Estimated by a model fitted to DFT

According to ML-r2SCAN+rVV10, P63mc BeO(10-10) on I-42d CuPN2(101) has a work of separation of 1.27 J/m2.

According to ML-r2SCAN+rVV10, a film of Ir3Si(101) on LuIr2(111) has a work of separation of 4.88 J/m2.

At the ML-r2SCAN+rVV10 level, a film of FeRh(110) on SiB3(010) (remark: this method failed a lab check: work of separation) shows a work of separation of 3.34 J/m2.

According to ML-r2SCAN+rVV10, a film of PtAl(110) on NiS(02-21) has a work of separation of 1.9 J/m2.